triclinic CsBa3ZnP25 (P-1) by ML-HSEsol (remark: without LO-TO splitting) → maximum zone-center phonon frequency (no LO-TO splitting) 511 1/cm
amorphous Ge38Sb10Se52 (at.%) by ML-r2SCAN meta-GGA (remark: a learned potential made the glass) → low-frequency dielectric constant 20.3
Sc(0001) on top of N-terminated MoN(11−20) by ML-r²SCAN+rVV10 (remark: this method failed a lab check) → interfacial work of separation 4.51 J m⁻²
amorphous YO0.25N0.83 by ML-r²SCAN+rVV10 (remark: a learned potential made the glass) → energy of formation -2.09 eV atom⁻¹
InSnSe2 (I4mm), neutral Se vacancy, Se-rich by ML-r2SCAN meta-GGA → formation energy 1.57 eV
Y2PtAl3 (R-3m) by ML-r2SCAN meta-GGA → intraband plasma frequency 4.43 eV
K2Zr(IO3)6 (R-3) by ML-r2SCAN meta-GGA (remark: without LO-TO splitting) → maximum zone-center phonon frequency (no LO-TO splitting) 852 1/cm
SrCaMoTe4 (R3m) by ML-r2SCAN meta-GGA → incompressibility 29.9 GPa
Pd on Si(111) by ML-r2SCAN meta-GGA → interface energy -4.21 J m⁻²
SrZrO3/BiAlxY1−xO3 (x = 0.5) heterostructure (substrate: K0.5Na0.5Ta0.5Nb0.5O3(001)) by an ML model of a dielectric-dependent hybrid+SOC (remark: this method failed a lab check) → band offset VBM(SrZrO3) − VBM(BiAl0.5Y0.5O3) -0.99 eV
MgZrCr (P4/nmm) by ML-r2SCAN meta-GGA → E_f 0.06 eV atom⁻¹
tetragonal Ba2BrWO6 (112) (I4/m) by ML-r2SCAN meta-GGA → valence band maximum below the vacuum level 5.56 eV
PtTe2 monolayer in contact with Au(100) by ML-r²SCAN+rVV10 → unrelaxed work of adhesion 1.06 J m⁻²
HgAs2O4 (C2) by ML-HSE06 hybrid DFT → estimated energy band gap 3.89 eV
GaN/Hf0.9Ga0.1O1.67N0.19 interface by ML-r²SCAN with hybrid band edges (remark: a learned potential made the glass; this method failed a lab check) → conduction band offset (barrier for electrons) 1.58 eV
amorphous Ti62Ta21Mo11W6 (at.%) by ML-r2SCAN meta-GGA (remark: a learned potential made the glass) → density ρ 8.61 g/cc